Please note that all values here are machine-learned estimates of the indicated method's results, not actual calculations or measurements. Some random noise has been added.

In the ML-estimated HSE06 description of a complex of Y substituting for Si and an extra Pt atom between lattice sites at nearest-neighbour separation in silicon, the pair binding energy (neutral charge states, negative if unbound) is 2.52 eV.
The ML-estimated HSE06 number for the binding energy of the added interstitial of an interstitial Zr atom added to a dopant-vacancy complex of composition Sn3V in germanium (remark: all defects neutral) is 2.4 eV.
For a vacancy whose nearest neighbours include one Ge and three Sb in silicon (remark: all defects neutral), ML-estimated HSE06 gives the total vacancy-dopant binding energy as about 5.7 eV.
The ML-estimated HSE06 prediction for the attachment energy (one extra neutral interstitial joining a neutral cluster, positive if bound) of the Ti_i defect trapped by the PV cluster in Ge (Fd-3m) is 3.3 eV.
Note that the ML-estimated HSE06 pairing energy (isolated neutral defects minus neutral pair, positive if bound) for a complex of Au at an interstitial site and the Al-on-Si substitution at nearest-neighbour separation in SiGe, ordered as zinc blende (the real alloy is random) is 1.0 eV.
The short answer is that the ML-estimated HSE06 neutral-state binding energy for interstitial C in the first coordination shell of a substitutional Cl atom in germanium is 1.7 eV.
The interstitial-to-cluster binding energy that ML-estimated HSE06 assigns to one Cl atom in an interstitial position trapped by a dopant-vacancy complex of composition Ga3V in Ge (Fd-3m) (remark: all defects neutral) is 4.83 eV.
[ML-estimated HSE06] The pair binding strength (energy by which the neutral pair lies below its separate neutral constituents) for the Sc_Si substitutional defect and substitutional Li on the Ge site side by side in SiGe, ordered as zinc blende (the real alloy is random) is about 2.9 eV.
The ML-estimated HSE06 pair binding energy (neutral charge states, negative if unbound) for an extra Cr atom between lattice sites immediately neighbouring Sb at a site normally held by Si in Si (Fd-3m) is 0.4 eV.
This section concerns the complex formed when one H atom in an interstitial position joins the vacancy-centred In3V cluster in Si, whose trap binding energy (last interstitial only, all species neutral, positive if trapped) in ML-estimated HSE06 is 2.0 eV.
In ML-estimated HSE06, the pairing energy (isolated neutral defects minus neutral pair, positive if bound) associated with one Zr atom in an interstitial position adjacent to one Ni atom in an interstitial position in Ge is 0.9 eV.
The short answer is that the ML-estimated HSE06 pair binding energy (energy of the isolated neutral defects minus that of the neutral pair) for the S_Ge substitutional defect and substitutional N on the Ge site side by side in Ge is about 2.1 eV.
For reference, the ML-estimated HSE06 sequential binding energy (energy with which the preformed neutral cluster holds one further neutral interstitial) for one Pd atom in an interstitial position held at a vacancy with two Mg on neighbouring lattice sites in Ge is 1.77 eV.
Evaluating the pair dissociation energy (energy needed to split the neutral pair into isolated neutral defects) for Re on the Si sublattice directly beside the Ti_i defect in silicon with ML-estimated HSE06 gives 2.3 eV.
ML-estimated HSE06 defect binding energy (pair and separate parts all uncharged, positive means bound) for Mo occupying one Si site as a nearest neighbour of substitutional S in Si (Fd-3m): 2.1 eV.
